Estimates only: a machine-learned model predicted what each named method would give, and no value below is a calculation or measurement. Some random noise has been added.

The trapping energy (energy released when the neutral cluster binds one more neutral interstitial) obtained with ML-predicted HSE06 for a vacant site bordered by two C in substitutional positions in Si (Fd-3m) after capturing interstitial Li is about 2.2 eV.
Result for the first-neighbour pair formed by substitutional C on the Si site and Ni at an interstitial site in SiGe (F-43m), ML-predicted HSE06 level, association energy (energy released on pairing, with all species neutral): 0.22 eV.
For the Al_Ge substitutional defect at the interface that Ge(001) forms with Rh (remark: an idealized interface), ML-predicted r2SCAN gives the dopant segregation energy (best interface site relative to the semiconductor interior, negative if the interface is preferred) as about -1.4 eV.
We consider ZrSi2 (C49) on SiGe(001) with the Nb interstitial at the interface (remark: an idealized interface), for which the ML-predicted r2SCAN bulk-to-interface transfer energy (dopant energy at the best interface site minus that in the semiconductor) is about -1.7 eV.
The ML-predicted r2SCAN relaxed work of separation (impurity left on the energetically preferred surface) for trigonal boria-type B2O3(01-11) coated with Cu(111), with 0.57 ML of Cl at the boundary (remark: not checked against measurements) is about 0.1 J/m2.
For the binding energy (energy released when two neutral defects form a neutral pair) of a single Cu atom replacing Zn directly beside an extra Fe atom between lattice sites in ZnO (P63mc), ML-predicted HSE06 yields 3.19 eV.
Note that the ML-predicted r2SCAN film-substrate work of separation (including relaxation, with the impurity remaining on the surface where it is more stable) for Cu(111) in contact with scheelite-type HfGeO4(001) across an interface containing 4.3e14 atoms/cm² of C (remark: not checked against measurements) is 0.4 J/m2.
According to ML-predicted r2SCAN, the minimum segregation energy (interface minus semiconductor interior, at the most favourable site) for In on a host lattice site at the buried interface of V2B3-covered Si(001) (remark: an idealized interface) equals -1.2 eV.
Note on Ga at a site normally held by Si at an interface site in the Pt2Si/SiGe(110) stack (remark: an idealized interface): interface segregation energy with ML-predicted r2SCAN is 0.07 eV.
Estimated pair stabilization energy (energy saved by combining two neutral defects into a neutral complex) for Y on the Si sublattice paired with interstitial N at nearest-neighbour distance in SiGe, ordered as zinc blende (the real alloy is random) (ML-predicted HSE06): 2.1 eV.
The entry for N at a site normally held by Ge with Li at a site normally held by Ge as its nearest neighbour in SiGe, ordered as zinc blende (the real alloy is random) records the ML-predicted HSE06 pair binding strength (energy by which the neutral pair lies below its separate neutral constituents) as 1.42 eV.
In ML-predicted HSE06, the pair binding energy associated with one B atom in an interstitial position adjacent to Na substituting for Zn in ZnSe (remark: all defects neutral) is 2.4 eV.
For the Co interstitial bound to a vacancy decorated with four P on adjacent substitutional sites in Ge (remark: all defects neutral), we find the ML-predicted HSE06 interstitial-to-cluster binding energy to be 3.6 eV.
ML-predicted HSE06 puts the total binding energy for the dopant-decorated vacancy Se2Bi2V in Ge (remark: all defects neutral) at 7.6 eV.
